Neural-network predictions for known or invented materials (not calculations).

At the ML-r2SCAN+rVV10 level, amorphous W₀.₂₄As₀.₀₇S₀.₆₉ (remark: a learned potential made the glass) shows an average nearest-neighbor bond length of 2.290 Å.
According to ML-r2SCAN+rVV10, HoBiTe (Pnma) has an elastic constant C66 of 42.6 GPa.
At the ML-r²SCAN level, SrH₂ (Pnma) shows a me*[001] of 0.85 m₀.
At the ML-r²SCAN level, LiNi5Ti12O30 (Amm2) shows an energy change from FM to the most stable non-FM ordering of -7 meV per magnetic atom.